These calculated values have been blurred a little, so none is exact

Compound  System  Theory  Binding energy (positive if they attract) (between neutral defects) [eV]
monoclinic HfO2  Zr on Hf's site next to interstitial H  approximate HSE06  0.68